Properties predicted by machine learning for materials that may not exist (not first-principles results)

When Mn3SeO6 (R-3) is calculated with ML-r2SCAN+U, the electron effective mass is 0.49 electron masses.